Surrogate-model predictions

bixbyite In2O3 [Ia-3], C on O's site next to Na on In's site by estimated HSE06 hybrid DFT -> binding energy of the complex (energy cost of separating the pair) for C_O⁶⁺ + Na_In²⁻ ⇌ (C_O-Na_In)⁴⁺ 4.84 eV
m-zirconium dioxide, Nb substitutional on Zr next to a Li interstitial (Nb_Zr–Li_i) by ML-predicted HSE06 hybrid DFT -> binding energy of the complex (energy cost of separating the pair) for Nb_Zr⁰ + Li_i⁺ ⇌ (Nb_Zr-Li_i)⁺ 0.17 eV
2H-WSe2 [P63/mmc], C on W's site next to Ti on W's site by estimated HSE06 hybrid DFT -> binding energy of the complex (energy cost of separating the pair) for EF at the VBM 0.42 eV
ceria (cerium dioxide) [Fm-3m], Na interstitial next to the O self-interstitial (Na_i–O_i) by ML-HSE06 hybrid DFT -> binding energy of the complex (energy cost of separating the pair) for Na_i⁺ + O_i⁺ ⇌ (Na_i-O_i)²⁺ 0.07 eV
diamond cubic silicon [Fd-3m], Fe interstitial next to a Fe interstitial (Fe_i–Fe_i) by ML-HSE06 hybrid DFT -> binding energy of the complex (energy cost of separating the pair) for Fe_i⁰ + Fe_i⁺ ⇌ (Fe_i-Fe_i)⁺ 0.34 eV
cubic gallium(III) arsenide, Se substitutional on As next to a vacant As site (SeAs–VAs) by ML-predicted HSE06 hybrid DFT -> binding energy of the complex (energy cost of separating the pair) for EF at the VBM -0.18 eV
monoclinic HZO [Pc], vacant Hf site next to a vacant Zr site (VHf–VZr), ordered arrangement of the alloy atoms by ML-estimated HSE06 hybrid DFT -> binding energy of the complex (energy cost of separating the pair) for Va_Hf⁴⁻ + Va_Zr⁴⁻ ⇌ (Va_Hf-Va_Zr)⁸⁻ -1.37 eV
tungstenite (tungsten disulphide) [P63/mmc], F substitutional on S next to a Mn interstitial (F_S–Mn_i) by ML-estimated HSE06 hybrid DFT -> binding energy of the complex (energy cost of separating the pair) for EF at the CBM 1.06 eV
beta-silicon nitride [P63/m], B substitutional on Si next to a Ca substitutional on Si (BSi–CaSi) by ML-HSE06 hybrid DFT -> binding energy of the complex (energy cost of separating the pair) for B_Si⁰ + Ca_Si⁺ ⇌ (B_Si-Ca_Si)⁺ 1.48 eV
wurtzite aluminum nitride, Ni substitutional on Al next to a Co interstitial (Ni_Al–Co_i) by surrogate HSE06 hybrid DFT -> binding energy of the complex (energy cost of separating the pair) for Ni_Al²⁻ + Co_i⁰ ⇌ (Ni_Al-Co_i)²⁻ 1.4 eV
wurtzite gallium(III) nitride, In substitutional on Ga next to an Y substitutional on Ga (InGa–YGa) by surrogate HSE06 hybrid DFT -> binding energy of the complex (energy cost of separating the pair) for neutral defects -0.05 eV
monoclinic HfO2 [P21/c], As on Hf's site next to Lu on Hf's site by ML-estimated HSE06 hybrid DFT -> binding energy of the complex (energy cost of separating the pair) for As_Hf⁺ + Lu_Hf⁰ ⇌ (As_Hf-Lu_Hf)⁺ 0.43 eV
romarchite (stannous oxide), C interstitial next to a Cu interstitial (C_i–Cu_i) by ML-HSE06 hybrid DFT -> binding energy of the complex (energy cost of separating the pair) for C_i⁰ + Cu_i⁺ ⇌ (C_i-Cu_i)⁺ 0.56 eV
θ-aluminum oxide, C substitutional on Al next to a Cl substitutional on O (CAl–ClO) by ML-estimated HSE06 hybrid DFT -> binding energy of the complex (energy cost of separating the pair) for EF at midgap 0.56 eV
Si2N2O [Cmc21], Ag on Si's site next to interstitial F by ML-estimated HSE06 hybrid DFT -> binding energy of the complex (energy cost of separating the pair) for EF at the VBM 0.92 eV
CaF2 [Fm-3m], Mg on Ca's site next to interstitial Cr by estimated HSE06 hybrid DFT -> binding energy of the complex (energy cost of separating the pair) for Mg_Ca⁰ + Cr_i⁺ ⇌ (Mg_Ca-Cr_i)⁺ 0.37 eV
4H-silicon carbide, As substitutional on Si next to a Pd substitutional on Si (AsSi–PdSi) by ML-HSE06 hybrid DFT -> binding energy of the complex (energy cost of separating the pair) for As_Si⁺ + Pd_Si²⁻ ⇌ (As_Si-Pd_Si)⁻ 0.82 eV
α-quartz silicon dioxide, Sr substitutional on Si next to a Na interstitial (Sr_Si–Na_i) by ML-predicted HSE06 hybrid DFT -> binding energy of the complex (energy cost of separating the pair) for Sr_Si⁰ + Na_i⁺ ⇌ (Sr_Si-Na_i)⁺ 1.18 eV
zinc-blende boron arsenide, Cl substitutional on As next to a P substitutional on B (ClAs–PB) by ML-predicted HSE06 hybrid DFT -> binding energy of the complex (energy cost of separating the pair) for neutral defects 1.48 eV
2H-molybdenum disulphide, B substitutional on Mo next to a C substitutional on S (BMo–CS) by ML-HSE06 hybrid DFT -> binding energy of the complex (energy cost of separating the pair) for B_Mo⁻ + C_S⁻ ⇌ (B_Mo-C_S)²⁻ 0.42 eV
rutile stannic oxide [P42/mnm], Fe substitutional on Sn next to a vacant Sn site (FeSn–VSn) by ML-HSE06 hybrid DFT -> binding energy of the complex (energy cost of separating the pair) for EF at midgap 0.94 eV
monoclinic gallium(III) oxide, B substitutional on Ga next to a Mg substitutional on Ga (BGa–MgGa) by surrogate HSE06 hybrid DFT -> binding energy of the complex (energy cost of separating the pair) for EF at midgap 0.16 eV
C-type scandia, N substitutional on O next to a Sn substitutional on Sc (NO–SnSc) by estimated HSE06 hybrid DFT -> binding energy of the complex (energy cost of separating the pair) for N_O²⁺ + Sn_Sc⁺ ⇌ (N_O-Sn_Sc)³⁺ -0.38 eV
cubic yttria [Ia-3], Mo substitutional on Y next to a N substitutional on O (MoY–NO) by ML-estimated HSE06 hybrid DFT -> binding energy of the complex (energy cost of separating the pair) for Mo_Y³⁺ + N_O²⁺ ⇌ (Mo_Y-N_O)⁵⁺ -0.95 eV
zinc-blende aluminum arsenide [F-43m], Zn substitutional on Al next to a Cl interstitial (Zn_Al–Cl_i) by ML-estimated HSE06 hybrid DFT -> binding energy of the complex (energy cost of separating the pair) for EF at the CBM -0.19 eV
diamond-cubic Ge [Fd-3m], Bi on Ge's site next to Mn on Ge's site by ML-estimated HSE06 hybrid DFT -> binding energy of the complex (energy cost of separating the pair) for Bi_Ge⁺ + Mn_Ge⁰ ⇌ (Bi_Ge-Mn_Ge)⁺ 0.41 eV
sphalerite-type cadmium telluride, As substitutional on Cd next to a B substitutional on Cd (AsCd–BCd) by ML-estimated HSE06 hybrid DFT -> binding energy of the complex (energy cost of separating the pair) for As_Cd⁻ + B_Cd⁺ ⇌ (As_Cd-B_Cd)⁰ 0.48 eV
zinc-blende gallium(III) phosphide [F-43m], Cd substitutional on Ga next to a W substitutional on Ga (CdGa–WGa) by ML-estimated HSE06 hybrid DFT -> binding energy of the complex (energy cost of separating the pair) for Cd_Ga⁻ + W_Ga²⁺ ⇌ (Cd_Ga-W_Ga)⁺ 0.71 eV
CuAu-I ordered InGaAs2, Sr substitutional on Ga next to a Zr substitutional on Ga (SrGa–ZrGa), ordered arrangement of the alloy atoms by surrogate HSE06 hybrid DFT -> binding energy of the complex (energy cost of separating the pair) for EF at the CBM 0.26 eV
B1 magnesia, B substitutional on Mg next to a Sb substitutional on Mg (BMg–SbMg) by ML-predicted HSE06 hybrid DFT -> binding energy of the complex (energy cost of separating the pair) for B_Mg⁺ + Sb_Mg⁻ ⇌ (B_Mg-Sb_Mg)⁰ 2.18 eV
zircon-type ZrSiO4, K interstitial next to a Na interstitial (K_i–Na_i) by ML-estimated HSE06 hybrid DFT -> binding energy of the complex (energy cost of separating the pair) for neutral defects 1.64 eV
sphalerite zinc telluride, Ni substitutional on Zn next to an O substitutional on Te (NiZn–OTe) by estimated HSE06 hybrid DFT -> binding energy of the complex (energy cost of separating the pair) for Ni_Zn²⁻ + O_Te⁰ ⇌ (Ni_Zn-O_Te)²⁻ 0.35 eV